Approximate values from a learned model for known or invented materials

Calculations on P63mc BeO(11-20) on F-43m TmNiSb(100) with ML-r²SCAN+rVV10 with HSE06 band edges (remark: 4f levels left out) yield a valence band step from the substrate to the film of -5.36 eV.

Calculations on ClH2O2Sm in Pnma with ML-r2SCAN yield a CBM effective mass of 1.04 m0.

With ML-r²SCAN+rVV10, we obtain for a Zn(0001) coating on Li-ended LiAlO2(101) (γ-LiAlO2 structure) (remark: this method failed a lab check) a work of separation of 0.56 J/m².

With ML-r²SCAN+rVV10, quasi-harmonic to first order, we obtain for AsAuSc2Te2 in R-3m a mean linear thermal expansion coefficient at room temperature from r2SCAN of 13.6 ppm/°C.

With ML-r²SCAN+rVV10, we obtain for a neutral S-site vacancy in LiRbS3Th in Cmcm (S-rich growth conditions) a formation energy of 4.93 eV.

Calculations on the hexagonal MoS2(0001)/Mg2Ge(110) interface with ML-r²SCAN+rVV10 with HSE06 band edges yield a valence band step from the substrate to the film of -0.83 eV.

With ML-r2SCAN, we obtain for NbO4Ru in I41md a plasma energy of 0.52 eV.

Calculations on AsZrTe in P4/nmm with ML-r2SCAN yield a predicted energy gap of 0.00 eV.